Estimates for ideal, clean interfaces

Task: estimate the ML-estimated r²SCAN+rVV10 result for Pd(001) on YSi(010) (CrB structure) (remark: this method has passed no lab check, and failed one on pairs that react).
Answer: work of separation 3.74 J/m²

Q: What does ML-estimated r²SCAN+rVV10 give for kesterite Cu$_2$ZnGeTe$_4$(100) on orthorhombic PdSe$_2$(001)?
A: The work of separation is 0.28 J/m².